Estimated by a model fitted to DFT

At the ML-predicted r²SCAN+rVV10 level, Cr(110) on KYS2(0001) (remark: this method failed a lab check: work of separation) shows a W_sep of 0.3 J/m2.